Values estimated by a neural network for possibly hypothetical materials (not first-principles results).

formula, symmetry, functional, result
Ni29Al5Sb5, "Pmmm, no. 47", ML-r²SCAN, E_coh 4.53 eV atom⁻¹
YMg15Sc4, "Pnma, no. 62", ML-r²SCAN, real relative permittivity (n² − k²) at 633 nm -10.4
UCr2Te2As2, "C2/m, no. 12", ML-r²SCAN, energy of the lowest non-ferromagnetic order relative to the ferromagnetic state 5 meV per magnetic atom
Y4Si2Te5O5, "P1, no. 1", ML-r²SCAN+rVV10, estimated band-gap deformation potential dE_g/d ln V 1.96 eV
La2MnO4(AsO4), I-4m2, ML-r²SCAN+U, largest sphere-integrated spin magnetic moment 1.70 μ_B
InVCl2Br, "P4/mmm, no. 123", ML-r²SCAN+U, mh* (DOS) 16.0 m0
W2RuB6, Cmcm, ML-r²SCAN, second-order elastic constant C44 243.0 GPa
La3In4Ge, "I4/mcm, no. 140", ML-r²SCAN, F_vib(298 K) -68 meV per atom